Predictions of a model fitted to DFT for real and hypothetical materials (not calculations)

Formula & Functional & Electron Schottky barrier [eV] \\
\hline
CuZn(110) on B-type pentoxide-type niobium pentoxide (110) & ML-r2SCAN+rVV10 with HSE06 band edges & 0.95 \\